All results below come from a machine-learned surrogate that estimates what the named method would give; none is a calculation or measurement. Some random noise has been added.

Here the bulk-to-interface transfer energy (dopant energy at the best interface site minus that in the semiconductor) for substitutional Mg on the Si site placed at the W₅Si₃ (W5Si3 type)-on-Si(111) interface (remark: an idealized interface) is given by estimated r2SCAN as -3.3 eV.
We report the estimated HSE06 Eb (positive means attraction) for neutral pair from neutral constituents for the S_Si–In_Ge center in zinc-blende Si0.5Ge0.5 (an ordered alloy) as 2.0 eV.
The value we adopt for the estimated HSE06 pair binding energy for neutral defects (positive means attraction) of a defect pair of a W interstitial and Y at the Ti position in antiferrodistortive SrTiO3 is 3.6 eV.
Entry for the TiCu₂Al/Si(111) interface with interstitial W (remark: an idealized interface): estimated r2SCAN segregation energy (negative when the best interface site is more stable than a site inside the semiconductor) = -2.4 eV.
We consider a complex of nitrogen on the sulfur site and tellurium on the sulfur site in zinc blende ZnS, for which the estimated HSE06 E$_b$ (positive = bound) for neutral pair from neutral constituents is 0.7 eV.
Going by estimated r2SCAN, the minimum segregation energy (interface minus semiconductor interior, at the most favourable site) for a single Pd interstitial at the interface of Si(100) with an overlayer of amorphous La₂O₃ (remark: an idealized interface; a learned potential made the glass) should be about -0.4 eV.
Entry for a pair of adjacent defects in 1L WS₂ comprising the P_W substitutional defect and Ge on the W sublattice: estimated HSE06 neutral-pair binding energy = 1.7 eV.
Within estimated HSE06, the binding energy (positive if they attract) (between neutral defects) for the (Zr_i–N_i) defect complex in ZnTe (#216) comes to about 3.38 eV.
Method: estimated HSE06; property: full dissociation energy (cost of separating the cluster into a vacancy and individual dopants, all neutral); structure: the Se2PV cluster in diamond-cubic germanium; value: 5.8 eV.
Question: For the Co-Mo pair (Co_i–Mo_i) in diamond cubic silicon, what is the binding energy (positive if they attract) (between neutral defects) in estimated HSE06? Answer: 1.20 eV.
Estimated complex binding energy for neutral defects (energy cost of separating the pair) for Be on Si's site next to S on Ge's site in zinc-blende SiGe (F-43m, an ordered alloy) (estimated HSE06): about 2.68 eV.
